Estimated by a model fitted to DFT

Formula & Method & Remark & Work of separation [J/m²] \\
\hline
VH2(110) (Fm-3m)/CoPt(001) (P4/mmm) interface & estimated r²SCAN+rVV10 & - & 4 \\
Sr-terminated SrZrO3(010)/Cu3Au(111) interface & estimated r²SCAN+rVV10 & this method failed a lab check: a work of adhesion's change between two substrates & 1 \\